Rough figures, taken from calculations and perturbed at random

We ran approximate r2SCAN meta-GGA on F interstitial migration in monoclinic hafnium dioxide (space group P2$_1$/c, monoclinic) (charge state +1) (remark: The r2SCAN search in 96 sites also met a path whose top is at only about 1.8 eV; At the highest saddle the closed shell isn't the lowest electronic state; If the spin changes on the way, to 2 unpaired electrons, the barrier in r2SCAN could be as low as 1.86 eV; If the spin changes on the way, to 2 unpaired electrons, the barrier in HSE06 could be as low as 2.31 eV) and found that its migration barrier within the (1 0 0) plane is 2.32 eV.

When the Li-Ga pair (Li$_{i}$–Ga$_{Si}$) in α-quartz silicon(IV) oxide is calculated with approximate HSE06 hybrid DFT (remark: Ga_Si–Li_i(-2) can rearrange into a lower defect; the host may rearrange around Ga_Si–Li_i(-2); some electrons of Ga_Si–Li_i(-2) may be the host's own; Ga_Si–Li_i can rearrange into a lower defect), the (0/2-) thermodynamic transition level above the valence band edge is 7.42 eV.